Machine-learning estimates for possibly hypothetical materials.

Calculations on CsSn3I4Cl3 [P1, no. 1] with ML-r²SCAN+rVV10 (remark: without LO-TO splitting) yield a highest Γ-point phonon frequency of 219 cm⁻¹.
Calculations on La6HfO12 [R-3] with ML-r2SCAN (remark: without LO-TO splitting) yield a highest Γ-point phonon frequency of 607 cm⁻¹.
With ML-HSE06, we obtain for Tl2HfO3 [F-43m, no. 216] (remark: without LO-TO splitting) a highest Γ-point phonon frequency of 771 cm⁻¹.
With ML-r2SCAN, we obtain for Nb6Zn4SbPt7 [P4/mbm, no. 127] (remark: without LO-TO splitting) a highest Γ-point phonon frequency of 249 cm⁻¹.
With ML-r2SCAN, we obtain for Ba2SrV2O8 [Ibam] (remark: without LO-TO splitting) a highest Γ-point phonon frequency of 896 cm⁻¹.
Calculations on Li5Be2AuI8Cl4 [Cm, no. 8] with ML-r²SCAN+D4 (remark: without LO-TO splitting) yield a highest Γ-point phonon frequency of 585 cm⁻¹.
Calculations on KNa2NiO2 [Pbam] with ML-r2SCAN (remark: without LO-TO splitting) yield a highest Γ-point phonon frequency of 695 cm⁻¹.
With ML-r²SCAN+U, we obtain for Ca2VO3 [C2/m, no. 12] (remark: without LO-TO splitting) a highest Γ-point phonon frequency of 493 cm⁻¹.
Calculations on BiMg2GaO6 [R3, no. 146] with ML-r2SCAN (remark: without LO-TO splitting) yield a highest Γ-point phonon frequency of 644 cm⁻¹.
Calculations on Sb3NbO7 [P-1] with ML-HSE06 (remark: without LO-TO splitting) yield a highest Γ-point phonon frequency of 897 cm⁻¹.
With ML-r2SCAN, we obtain for YAgHg2F8 [I4/mmm, no. 139] (remark: without LO-TO splitting) a highest Γ-point phonon frequency of 436 cm⁻¹.
Calculations on CuCaP2O7 [I4/m] with ML-r²SCAN+U (remark: without LO-TO splitting) yield a highest Γ-point phonon frequency of 1196 cm⁻¹.
Calculations on Sr23CrP6Se9N5 [R-3c] with ML-r2SCAN (remark: without LO-TO splitting) yield a highest Γ-point phonon frequency of 514 cm⁻¹.
With ML-HSE06, we obtain for La3Al2AsO10 [Fm-3m] (remark: without LO-TO splitting) a highest Γ-point phonon frequency of 777 cm⁻¹.
Calculations on Ba3SrCu3O7 [Pca21, no. 29] with ML-r²SCAN+U (remark: without LO-TO splitting) yield a highest Γ-point phonon frequency of 573 cm⁻¹.
Calculations on Pr7Mg4In7HgS26 [C2/c, no. 15] with ML-r²SCAN+rVV10 (remark: without LO-TO splitting) yield a highest Γ-point phonon frequency of 378 cm⁻¹.
With ML-r²SCAN+rVV10, we obtain for Na2PaTe3 [C2/m, no. 12] (remark: without LO-TO splitting) a highest Γ-point phonon frequency of 174 cm⁻¹.
Calculations on Ca5Pt2O12 [C2/m] with ML-r2SCAN (remark: without LO-TO splitting) yield a highest Γ-point phonon frequency of 709 cm⁻¹.
With ML-r²SCAN+rVV10, we obtain for TlO [Pbam, no. 55] (remark: without LO-TO splitting) a highest Γ-point phonon frequency of 473 cm⁻¹.
With ML-r2SCAN, we obtain for Si3Sb4O12 [I-43d, no. 220] (remark: without LO-TO splitting) a highest Γ-point phonon frequency of 1028 cm⁻¹.
Calculations on BaCu2O3 [Cmmm, no. 65] with ML-r2SCAN (remark: without LO-TO splitting) yield a highest Γ-point phonon frequency of 580 cm⁻¹.
Calculations on TeO3 [C2] with ML-HSE06 (remark: without LO-TO splitting) yield a highest Γ-point phonon frequency of 861 cm⁻¹.
With ML-r²SCAN+rVV10, we obtain for ZnCr5S8 [I-4m2, no. 119] (remark: without LO-TO splitting) a highest Γ-point phonon frequency of 389 cm⁻¹.
With ML-r²SCAN+rVV10, we obtain for Ca5AuP5 [C2/m, no. 12] (remark: without LO-TO splitting) a highest Γ-point phonon frequency of 381 cm⁻¹.